Rough figures, taken from calculations and perturbed at random

We ran approximate hybrid DFT (HSE06) on the C–C complex (C_O–C_O) in ferroelectric orthorhombic HfO2 (remark: the host may rearrange around C_O–C_O(+6); C_O–C_O(+6) may not be converged; a level of C_O–C_O may be missing) and found that its binding energy of the complex for C_O^{3+} + C_O^{3+} -> (C_O–C_O)^{6+} (> 0 is attractive) is 2.11 eV.